Machine-learning estimates, not calculations

Task: estimate the surrogate r2SCAN+rVV10 result for ZnAl2S4(110) on a RbTmS2(0001) substrate.
Answer: ideal work of separation 0.35 J/m²

Task: estimate the surrogate r2SCAN+rVV10 result for HoHg(100) on a Ti8Se3(001) substrate.
Answer: ideal work of separation 2.77 J/m²

Q: What does surrogate r2SCAN+rVV10 give for Fd-3m MgCu2(110) on Pmc21 ScAlN2(110) [wurtzite (10-10)] (remark: this method failed a lab check: work of separation)?
A: The ideal work of separation is 2.05 J/m².

Q: What does surrogate r2SCAN+rVV10 give for Cu3Au(111) on SnO2(100) (rutile structure) (remark: this method failed a lab check: a work of adhesion's change between two substrates)?
A: The ideal work of separation is 1.27 J/m².

Q: What does surrogate r2SCAN+rVV10 give for P-3m1 NiTe2(0001) on Fm-3m Pd(111)?
A: The ideal work of separation is 2.29 J/m².

Q: What does surrogate r2SCAN+rVV10 give for CuAu(101) on a Gd2BiO2(103) substrate?
A: The ideal work of separation is 1.41 J/m².

Q: What does surrogate r2SCAN+rVV10 give for Y(0001) deposited on Al-terminated Ti3AlC2(0001) (312 MAX type) (remark: this method has passed no lab check, and failed one on pairs that react)?
A: The ideal work of separation is 2.97 J/m².

Q: What does surrogate r2SCAN+rVV10 give for I4/mcm TiSb2(112) on Pm-3m YbIn(111)?
A: The ideal work of separation is 1.8 J/m².

Task: estimate the surrogate r2SCAN+rVV10 result for cubic GaN(110) on a PbTe(110) substrate.
Answer: ideal work of separation 1 J/m²

Q: What does surrogate r2SCAN+rVV10 give for MoP2(010) on a Cu3PSe4(010) substrate (remark: this method failed a lab check: work of separation)?
A: The ideal work of separation is 0.58 J/m².

Q: What does surrogate r2SCAN+rVV10 give for Be(0001) deposited on VSi-terminated V3Si(001) (A15 type) (remark: this method has passed no lab check, and failed one on pairs that react)?
A: The ideal work of separation is 3.46 J/m².

Task: estimate the surrogate r2SCAN+rVV10 result for Ce(001) deposited on Ta-terminated Ta2B(001) (CuAl2 type) (remark: this method has passed no lab check, and failed one on pairs that react).
Answer: ideal work of separation 3.02 J/m²

Q: What does surrogate r2SCAN+rVV10 give for Fd-3m YIr2(111) on R-3c GaF3(0001) (remark: this method failed a lab check: work of separation)?
A: The ideal work of separation is 3.02 J/m².

Q: What does surrogate r2SCAN+rVV10 give for P213 CoSi(110) on I4/mcm Nb5Si3(110)?
A: The ideal work of separation is 3.66 J/m².

Q: What does surrogate r2SCAN+rVV10 give for P6/mmm LaZn5(10-10) on P63mc ZnO(11-20) (remark: this method failed a lab check: work of separation)?
A: The ideal work of separation is 1.94 J/m².

Q: What does surrogate r2SCAN+rVV10 give for Fm-3m Ag(111) on F-43m GaAs(110) (remark: this method failed a lab check: work of separation)?
A: The ideal work of separation is 1.13 J/m².

Q: What does surrogate r2SCAN+rVV10 give for Fd-3m ZrMo2(110) on Fd-3m MgSc2S4(110) (remark: this method failed a lab check: work of separation)?
A: The ideal work of separation is 2.43 J/m².

Task: estimate the surrogate r2SCAN+rVV10 result for Pd(110) on a TlBiS2(01-12) substrate (remark: this method failed a lab check: work of separation).
Answer: ideal work of separation 2.3 J/m²

Q: What does surrogate r2SCAN+rVV10 give for CaSO4(100) on an AgInSe2(101) substrate?
A: The ideal work of separation is 0.27 J/m².

Q: What does surrogate r2SCAN+rVV10 give for NiAl(110) deposited on MoB(112) (α-MoB type) (remark: this method has passed no lab check, and failed one on pairs that react)?
A: The ideal work of separation is 3.49 J/m².

Q: What does surrogate r2SCAN+rVV10 give for Cr(110) deposited on LaAlO3(11−20) (rhombohedral perovskite type) (remark: this method failed a lab check: a work of adhesion's change between two substrates)?
A: The ideal work of separation is 1.89 J/m².

Q: What does surrogate r2SCAN+rVV10 give for KHoS2(10-11) on a MgSe(100) substrate?
A: The ideal work of separation is 0.37 J/m².

Q: What does surrogate r2SCAN+rVV10 give for Fm-3m NbN(100) on Im-3m K(110)?
A: The ideal work of separation is 0.53 J/m².

Task: estimate the surrogate r2SCAN+rVV10 result for BaAg5(0001) on a Be(10-10) substrate.
Answer: ideal work of separation 2.26 J/m²

Q: What does surrogate r2SCAN+rVV10 give for β-Co(110) on a V2MoO8(010) substrate (remark: this method failed a lab check: work of separation)?
A: The ideal work of separation is 2.36 J/m².

Q: What does surrogate r2SCAN+rVV10 give for AuSn(10-11) on a Ni2In3(01-11) substrate?
A: The ideal work of separation is 2.25 J/m².

Task: estimate the surrogate r2SCAN+rVV10 result for I4/mmm TiGa3(001) on Fm-3m Cu(100).
Answer: ideal work of separation 2.95 J/m²

Task: estimate the surrogate r2SCAN+rVV10 result for TmTl(100) on a TaNi2(110) substrate.
Answer: ideal work of separation 3.34 J/m²

Q: What does surrogate r2SCAN+rVV10 give for P6/mmm LaCu2(0001) on P42/nmc HfO2(101) (remark: this method failed a lab check: work of separation)?
A: The ideal work of separation is 1.36 J/m².

Task: estimate the surrogate r2SCAN+rVV10 result for Os(0001) on a LaCd(110) substrate.
Answer: ideal work of separation 3.36 J/m²

Task: estimate the surrogate r2SCAN+rVV10 result for P21/c MoO2(100) on P-3m1 PdTe2(0001).
Answer: ideal work of separation 0.64 J/m²

Task: estimate the surrogate r2SCAN+rVV10 result for PdS2(001) on an InGaP2(112) [zincblende (110)] substrate.
Answer: ideal work of separation 0.29 J/m²